compound & symmetry & case & theory & remark & result \\
\hline
Co3Fe2BeGe3 & P63/mmc & (0001) surface & ML-r2SCAN & - & surface energy 1.24 J/m^2 \\
GaK$_{3}$Cs$_{6}$Sb$_{4}$ & P6$_{3}$/mmc, no. 194 & - & ML-r2SCAN+rVV10 & - & effective mass of a hole (m*$_{h}$) 1.67 m₀ \\
CuAg$_{2}$AsS$_{4}$ & I$\bar{4}$, no. 82 & (110) face & ML-r2SCAN & - & surface energy 0.41 J/m^2 \\
BaCd on a-HfO$_{2}$, with 2 interfacial O atoms per nm² & - & - & ML-r2SCAN & a learned potential made the glass & unrelaxed interfacial separation energy per unit area 2.48 J/m^2 \\